Estimates, from a fitted model

Columns: ML-estimated volume modulus [GPa]; ML-estimated ΔH_f [eV per atom]; ML-estimated modulus of elasticity [GPa]; ML-estimated highest phonon frequency [cm^-1]
HgFeNa4C2ClO6 | 48.7 -1.6 48 1407
InGa2Sb3 | 54 -0.18 70 219
NaCaF3 | 57 -3.7 78 416
Rh2Sb4O13 (space group P-1) | 190 -1.4 240 808
Al1.75In0.25Cu | 107 -0.16 120 329
RbMnS4 | 18.1 -0.8 24 487
AlAu2 (space group I4/mcm) | 138 -0.33 110 244
Mg3Zn4Te7 | 44.0 -0.79 46 277
KV | 14.2 0.24 15 285
Al2C3 | 172 -0.01 240 1229
HfMn2Ge2 | 127 -0.45 170 306
ScW3Ge3I3O18 | 59 -1.9 80 973
Cu2Mo2O7 | 57 -1.6 59 892
CeCu2.2Ga1.96Hf0.04 | 89 -0.44 110 237
Zr5Tl3B | 110 -0.44 160 485
ReWCoFe | 284 -0.01 320 269
YTi2B3Rh2N2 | 221 -1.1 290 937
KCoSe2 | 35.8 -0.73 48 281
CaPFeF | 83 -2.1 120 443
MoTe1.8Al0.2 (space group P2_1/m) | 56 -0.40 64 352
LaMn2 | 55 -0.03 62 235
In7Te16 | 21.3 -0.27 32 188
EuTiO4 | 194 -3.4 220 739
SrTiF6 | 46.1 -3.8 69 650